These calculated values have been blurred a little, so none is exact

[approximate HSE06] monoclinic HfO2, In on Hf's site next to Sc on Hf's site: -1/-2 level below the conduction band minimum = 4.63 eV
[approximate r2SCAN] GaN, Al on Ga moving with a neighbouring V_Ga in charge state -3, wurtzite: migration barrier (within the (0 0 1) plane) = 2.27 eV
[approximate HSE06] diamond cubic Si (space group Fd-3m), O interstitial beside an O atom at an interstitial site: complex binding energy with E_F at the valence band's top = 0.56 eV
[approximate HSE06] θ-Al2O3 (space group C2/m), complex of the O vacancy and a vacant O site (remark: at or just beyond a band edge in HSE06): E(-1/-2) − E_VBM = 6.24 eV
[approximate HSE06] 4H-SiC (space group P63mc), complex of P replacing a Si atom and P in place of one Si atom: binding energy (positive if they attract) (between neutral defects) = -0.67 eV